Machine-learning estimates, not calculations

Calculations on Pm-3m LaPd₃(110) deposited on P6₃/mmc BN(0001) with ML-predicted r2SCAN+rVV10 (remark: this method failed a lab check: work of separation) yield an ideal work of separation (W_sep) of 0.69 J/m².
With ML-predicted r2SCAN+rVV10, we obtain for P6₃/mmc Os(10-10) deposited on Fm-3m HgPo(100) an ideal work of separation (W_sep) of 2.37 J/m².
With ML-predicted r2SCAN+rVV10, we obtain for Fm-3m HfO₂(111) deposited on Fm-3m PbS(100) an ideal work of separation (W_sep) of 0.53 J/m².
With ML-predicted r2SCAN+rVV10, we obtain for Fm-3m Co₂MnGe(110) deposited on C2/m TaAs₂(20-1) an ideal work of separation (W_sep) of 2.71 J/m².
With ML-predicted r2SCAN+rVV10, we obtain for P6/mmm HfB2(11-20) on Cmcm LaRh(001) an ideal work of separation (W_sep) of 3.27 J/m².
Calculations on I4₁/amd Mo₂N(100) deposited on Cmcm YGe(001) with ML-predicted r2SCAN+rVV10 yield an ideal work of separation (W_sep) of 2.24 J/m².
With ML-predicted r2SCAN+rVV10, we obtain for Fm-3m ErAs(100) deposited on Pm-3m SrTiO₃(100) (remark: this method failed a lab check: work of separation) an ideal work of separation (W_sep) of 2.05 J/m².
Calculations on Pm-3n Mo₃Ga(100) deposited on Pm-3m NbO(100) with ML-predicted r2SCAN+rVV10 yield an ideal work of separation (W_sep) of 4.13 J/m².
With ML-predicted r2SCAN+rVV10, we obtain for Pnma ZrPtGe(001) deposited on Cmcm CaAg(010) an ideal work of separation (W_sep) of 2.07 J/m².
Calculations on Fd-3m C(111) deposited on P6₃/m Si₃N₄(0001) with ML-predicted r2SCAN+rVV10 yield an ideal work of separation (W_sep) of 5 J/m².
With ML-predicted r2SCAN+rVV10, we obtain for P-3m1 Ge2As2Te5(0001) on I41/amd CaCrO4(101) an ideal work of separation (W_sep) of 0.31 J/m².
With ML-predicted r2SCAN+rVV10, we obtain for V(110)/VC(001) (rock salt type) (remark: this method has passed no lab check, and failed one on pairs that react) a separation work of 4.83 J/m².
With ML-predicted r2SCAN+rVV10, we obtain for Fm-3m TaC(100) on P-62m SrP(10-10) (remark: this method failed a lab check: work of separation) an ideal work of separation (W_sep) of 1.39 J/m².
With ML-predicted r2SCAN+rVV10, we obtain for P-4m2 CdZnTe₂(001) [zincblende (100)] deposited on I-42d CdSnAs₂(100) an ideal work of separation (W_sep) of 0.44 J/m².
With ML-predicted r2SCAN+rVV10, we obtain for Fm-3m YH₂(111) deposited on R-3m Cs₂O(0001) (remark: this method failed a lab check: work of separation) an ideal work of separation (W_sep) of 0.32 J/m².
With ML-predicted r2SCAN+rVV10, we obtain for Fm-3m InTe(100) deposited on Pm-3m ScF₃(110) (remark: this method failed a lab check: work of separation) an ideal work of separation (W_sep) of 0.29 J/m².
Calculations on I4₁/amd WB(001) deposited on Fd-3m Ag₂MoO₄(110) with ML-predicted r2SCAN+rVV10 (remark: this method failed a lab check: work of separation) yield an ideal work of separation (W_sep) of 1.92 J/m².
Calculations on P2₁/c NdS₂(100) deposited on Pbam Ca₂SnO₄(010) with ML-predicted r2SCAN+rVV10 yield an ideal work of separation (W_sep) of 1.18 J/m².
With ML-predicted r2SCAN+rVV10, we obtain for Pm-3m ScPd3(100) on P63/mmc Os(0001) an ideal work of separation (W_sep) of 4.3 J/m².
Calculations on Cmc2₁ Bi₂GeO₅(100) deposited on Cmc2₁ Bi₂SiO₅(110) with ML-predicted r2SCAN+rVV10 yield an ideal work of separation (W_sep) of 0.88 J/m².
With ML-predicted r2SCAN+rVV10, we obtain for NiAl(110)/NiGe(011) (MnP type) (remark: this method has passed no lab check, and failed one on pairs that react) a separation work of 2.55 J/m².
With ML-predicted r2SCAN+rVV10, we obtain for Fm-3m LaBi(100) deposited on Pm-3m NdZn(110) an ideal work of separation (W_sep) of 1.36 J/m².
With ML-predicted r2SCAN+rVV10, we obtain for Co(0001)/S-terminated Ti₂SC(0001) (211 MAX type) (remark: this method has passed no lab check, and failed one on pairs that react) a separation work of 2.09 J/m².
Calculations on Pm-3m BaNbO₃(110) deposited on Im-3m Fe(100) with ML-predicted r2SCAN+rVV10 yield an ideal work of separation (W_sep) of 1.97 J/m².
With ML-predicted r2SCAN+rVV10, we obtain for Cmmm Ta₅B₆(010) deposited on Fm-3m HfC(100) an ideal work of separation (W_sep) of 4.72 J/m².
With ML-predicted r2SCAN+rVV10, we obtain for Pmmn Cu3Sn(100) on C2/c Nb2O5(100) (remark: this method failed a lab check: work of separation) an ideal work of separation (W_sep) of 0.96 J/m².
Calculations on Fm-3m Co(100) deposited on Fm-3m YSb(100) with ML-predicted r2SCAN+rVV10 yield an ideal work of separation (W_sep) of 2.2 J/m².
With ML-predicted r2SCAN+rVV10, we obtain for Fm-3m LiI(111) on P212121 Ag2SiO3(001) an ideal work of separation (W_sep) of 0.99 J/m².
With ML-predicted r2SCAN+rVV10, we obtain for P6₃/mmc Re(10-10) deposited on I4/mmm TiGa₃(112) an ideal work of separation (W_sep) of 3.9 J/m².
Calculations on I-42d CuBSe₂(110) deposited on Imm2 SrSi₆N₈(100) with ML-predicted r2SCAN+rVV10 yield an ideal work of separation (W_sep) of 0.68 J/m².
With ML-predicted r2SCAN+rVV10, we obtain for Cmcm TaB(001) deposited on P6₃/mmc Er(0001) an ideal work of separation (W_sep) of 3.69 J/m².
With ML-predicted r2SCAN+rVV10, we obtain for I4/mcm Hf₂Ge(101) deposited on P6₃/mmc Sr(10-11) an ideal work of separation (W_sep) of 1.41 J/m².